At the ML-HSE06 on a learned potential's paths level, Ca migration by the interstitial mechanism in Ca2Sn in Fm-3m (charge: 2, path: the easiest) shows an activation energy for migration of 0.63 eV.

According to ML-r2SCAN on a learned potential's paths, Ga vacancy migration in Ga in No. 227 (path: the easiest) has an activation energy for migration of 0.23 eV.

According to ML-HSE06 on a learned potential's paths, O migration by the vacancy mechanism in La6AlIn2AgO14 in P31m (charge: -2, path: the easiest) has an activation energy for migration of 0.69 eV.

At the ML-HSE06 on a learned potential's paths level, S migration by the interstitial mechanism in MgCd7S8 in F-43m (path: the easiest) shows an activation energy for migration of 0.60 eV.

At the ML-r2SCAN on a learned potential's paths level, Cu vacancy migration in CuZrO3 in No. 148 (ion charge: 2, path: the easiest) shows an activation energy for migration of 1.44 eV.

According to ML-r2SCAN on a learned potential's paths, La vacancy migration in LaGdO3 in No. 62 (ion charge: 3, path: the easiest) has an activation energy for migration of 3.00 eV.

At the ML-HSE06 on a learned potential's paths level, O migration by the vacancy mechanism in K3YV2O8 in P-3m1 (charge: -2, path: the easiest) shows an activation energy for migration of 0.47 eV.

According to ML-HSE06 on a learned potential's paths, Mg_i migration in MgIrGa2 in No. 14 (path: the easiest) has an activation energy for migration of 0.49 eV.

According to ML-r2SCAN on a learned potential's paths, B vacancy migration in NdCo2B2 in No. 139 (path: the easiest) has an activation energy for migration of 3.87 eV.

According to ML-HSE06 on a learned potential's paths, Sn_i migration in ordered Sn0.5Ge0.5O2 in No. 88 (ion charge: 4, path: the easiest) has an activation energy for migration of 1.53 eV.

According to ML-HSE06 on a learned potential's paths, O vacancy migration in SrSc2O4 in No. 63 (ion charge: -2, path: the easiest) has an activation energy for migration of 1.01 eV.

According to ML-r2SCAN on a learned potential's paths, Cu migration by the interstitial mechanism in Cu3AsSe4 in I-42m (path: the easiest) has an activation energy for migration of 0.17 eV.